To the reader: each result here is what a machine-learned model estimates the named functional would give, not a calculation or measurement. Some random noise has been added.

Entry for an interface between ZrGe (FeB type) and Ge(110) containing a single Cl interstitial (remark: an idealized interface): ML-estimated r2SCAN dopant segregation energy (best interface site relative to the semiconductor interior, negative if the interface is preferred) = -3.1 eV.
In the case of an interface between Yb3Ge5 and SiGe(001) containing the Pt interstitial (remark: an idealized interface), the interfacial dopant segregation energy from ML-estimated r2SCAN is -3.4 eV.
Evaluating the minimum segregation energy (interface minus semiconductor interior, at the most favourable site) for an interface between amorphous Tb2O3 and Si(001) containing an extra Ag atom between lattice sites (remark: an idealized interface; a learned potential made the glass) with ML-estimated r2SCAN gives -1.1 eV.
For the bulk-to-interface transfer energy (dopant energy at the best interface site minus that in the semiconductor) of a single Ga atom replacing Si at the interface of Sc5Sn3 on Si(001) (remark: an idealized interface), ML-estimated r2SCAN yields -1.1 eV.
The bulk-to-interface segregation energy for the Cr3Ge/SiGe(001) interface with interstitial Al (remark: an idealized interface), according to ML-estimated r2SCAN, is -3.0 eV.
With exchange and correlation described by ML-estimated r2SCAN, the interfacial segregation energy (energy at the preferred interface site, taking the semiconductor interior as zero) for the Gd5Si3 (relaxed from COD 1533596)/Ge(111) interface with B at a site normally held by Ge (remark: an idealized interface) is -0.8 eV.
In the ML-estimated r2SCAN description of Au at an interstitial site sitting between the Mo3Ge film and the Si(110) surface (remark: an idealized interface), the interfacial segregation energy (energy at the preferred interface site, taking the semiconductor interior as zero) is -2.9 eV.
For an interstitial C atom where Er meets Si(001) (remark: an idealized interface), ML-estimated r2SCAN gives the segregation energy (best interface site versus semiconductor bulk, negative values favour pile-up) as -3.20 eV.
At the ML-estimated r2SCAN level, the interfacial segregation energy for As at a site normally held by Si at the Be5Au/Si(001) interface (remark: an idealized interface) is -0.56 eV.
Question: For amorphous Al0.5Ca0.5O0.91N0.23 on Si3Ge(001) with one Zr atom in an interstitial position at the interface (remark: an idealized interface; a learned potential made the glass), what is the dopant segregation energy (best interface site relative to the semiconductor interior, negative if the interface is preferred) in ML-estimated r2SCAN? Answer: -0.8 eV.
For Te at a site normally held by Ge at the buried interface of amorphous PrYO3-covered Ge(001) (remark: an idealized interface; a learned potential made the glass), ML-estimated r2SCAN gives the dopant segregation energy (best interface site relative to the semiconductor interior, negative if the interface is preferred) as -3.1 eV.
ML-estimated r2SCAN | a single N atom replacing Si located at the Si(110)/NbGe2 boundary (remark: an idealized interface) | solute segregation energy (energy with the dopant at its preferred interface site less that with it in the semiconductor) | -2.6 eV
Our ML-estimated r2SCAN estimate of the segregation energy per atom (most stable interface position minus a position inside the semiconductor) for an interface between Pt2Ge (Fe2P type) and Si(111) containing the Nb_i defect (remark: an idealized interface) is -2.0 eV.
